Estimates, from a fitted model

For each compound: ML-estimated lattice parameter [Å]; ML-estimated compression modulus [gigapascals]; ML-estimated enthalpy of formation [eV/at.]
CeCdCo4 (F-43m), 6.70 129 -0.15
AuHfN (P6mm, No. 183), 3.287 175 -1.09
RbBF₆ (R3̄, No. 148), 8.10 12.5 -2.49
Ti₀.₉₅W₀.₀₅B₂ (P6/mmm, No. 191), 3.073 255 -1.08
Al₉EuFe₂ (P6/mmm, No. 191), 8.78 90 -0.32
Sm₂TiN₂O₂ (P3̄m1, No. 164), 3.552 166 -2.70
V₄ZnCoN₈ (Fd3̄m, No. 227), 8.31 213 -0.63
Ge₂SeO₃ (P3̄m1, No. 164), 5.216 32.6 -1.48
BaGeO (P6₃mc, No. 186), 5.084 56 -1.96
EuIn₂Ir₂ (I4/mmm, No. 139), 5.049 104 -0.47
ReRuVFe (P63/mmc), 4.275 275 -0.13
Na0.92Li0.08Cl (Fm-3m), 6.283 25.5 -2.13
K₂CaV₄O₁₂ (P4/nbm, No. 125), 9.94 39.4 -2.55
NiC₂Se₂O₆F₆ (R3̄, No. 148), 7.17 21.3 -1.41
Ce₄PdMg (F4̄3m, No. 216), 13.86 37.3 -0.33
Sn₂Ca (P6₃/mmc, No. 194), 4.444 39.1 -0.51